crystal; space group; case; method; remark; result
Sr8I2BrN4Cl; P21; -; ML-r2SCAN shifted to the HSE06 gap+SOC; -; estimated E_onset − Eg 0.160 eV
Ga2Al3Nb3O15; Pnc2; -; ML-r2SCAN; -; maximum energy harvesting figure of merit 2.87 GPa
CdAg2GeTe2S2; C2; -; ML-HSE06; -; volumetric mass density 5.45 g/cm3
GeHfZnGa; P4mm; -; ML-r2SCAN; -; VLT (10 nm film) 20.9 %
TiCa2Se4; P21; point defect Vac_Se, growth conditions most conducive to defect formation; ML-r2SCAN with HSE06 band edges; further charges may be stable; formation energy (charge 0, Fermi level at VBM) 2.53 eV
Cu2CaSiS4; I-42m; -; ML-r2SCAN; -; second-order elastic constant C11 117 GPa
Cd3Ti3Rb2K4S12; P-1; -; ML-r2SCAN shifted to the HSE06 gap; -; refractive index along the c axis at 589 nm 2.22
ReHfBa2N5; P4/nmm; -; ML-r2SCAN; -; conduction-band density-of-states effective mass 1.15 m0
IrSe2; Pnma; -; ML-r2SCAN; -; imaginary part of the dielectric constant due to interband transitions at 0.75 eV 7.9
CsYMgBr6; P-31c; -; ML-r2SCAN+SOC; -; conduction-band spin splitting 0.0 meV
InAg7La2; P-4m2; -; ML-r2SCAN; -; rms electron group velocity at EF 5.10 ×10⁵ m/s
film of Nb5Si3(100) on Cd2GeAs4(001); -; -; ML-r2SCAN+rVV10; -; shortest film–substrate distance 2.51 angstrom